A fitted model's guesses for known or invented materials:

When Ba2CaMg9 (R-3m, No. 166) is calculated with ML-r²SCAN, the absorptive part of the interband relative permittivity at 5 eV is 1.72. When Y2Cr3AgGa4 (P-4m2, No. 115) is calculated with ML-r²SCAN, the absorptive part of the interband relative permittivity at 5 eV is 7.60. When Eu3TiGePd (P4_2/mmc, No. 131) is calculated with ML-r²SCAN, the absorptive part of the interband relative permittivity at 5 eV is 6.42. We ran ML-r²SCAN on BaNiRhAl (R3m) and found that its absorptive part of the interband relative permittivity at 5 eV is 3.48.